Values estimated by a neural network for real and hypothetical materials (not first-principles results)

1. Al$_{3}$Sc (111) bonded to Ta$_{2}$O$_{5}$ (111) (B-type pentoxide type): ML-r2SCAN+rVV10 with HSE06 band edges electron barrier 0.61 eV
2. Cu (001) bonded to ZnTiO$_{3}$ (10$\bar{1}$4) (ilmenite type): ML-r2SCAN+rVV10 with HSE06 band edges electron barrier 1.30 eV
3. Au(001) on ScPO4(100) (zircon structure): ML-r2SCAN+rVV10 with HSE06 band edges electron barrier 2.48 eV
4. Ru (0001) bonded to LaAlO$_{3}$ (10$\bar{1}$4) (rhombohedral perovskite type): ML-r2SCAN+rVV10 with HSE06 band edges electron barrier 1.75 eV
5. Cd(0001) on ZrO2(001) (baddeleyite structure): ML-r2SCAN+rVV10 with HSE06 band edges electron barrier 0.91 eV
6. Ce (001) bonded to BaWO$_{4}$ (101) (scheelite type): ML-r2SCAN+rVV10 with HSE06 band edges electron barrier 1.05 eV
7. Rh (111) bonded to La$_{2}$SiO$_{5}$ ($\bar{1}$01) (X1 oxyorthosilicate type): ML-r2SCAN+rVV10 with HSE06 band edges electron barrier 3.21 eV
8. CuAu (101) bonded to LaOBr (001) (matlockite type): ML-r2SCAN+rVV10 with HSE06 band edges electron barrier 1.77 eV
9. V (110) bonded to LaOCl (001) (matlockite type): ML-r2SCAN+rVV10 with HSE06 band edges electron barrier 1.32 eV
10. K (110) bonded to AlF$_{3}$ (01$\bar{1}$2) (rhombohedral trifluoride type): ML-r2SCAN+rVV10 with HSE06 band edges electron barrier 1.52 eV
11. Ni (111) bonded to LiYF$_{4}$ (101) (scheelite type): ML-r2SCAN+rVV10 with HSE06 band edges electron barrier 4.29 eV
12. CuZn (110) bonded to SnO$_{2}$ (110) (rutile type): ML-r2SCAN+rVV10 with HSE06 band edges electron barrier -0.21 eV
13. Ru (0001) bonded to LiF (110) (rock salt type): ML-r2SCAN+rVV10 with HSE06 band edges electron barrier 6.19 eV
14. Ag (111) bonded to SiO$_{2}$ (110) (rutile structure): ML-r2SCAN+rVV10 with HSE06 band edges electron barrier 2.97 eV
15. Ta (110) bonded to NaCl (110) (rock salt type): ML-r2SCAN+rVV10 with HSE06 band edges electron barrier 1.73 eV
16. Na (110) bonded to Sb$_{2}$O$_{3}$ (100) (valentinite type): ML-r2SCAN+rVV10 with HSE06 band edges electron barrier 0.22 eV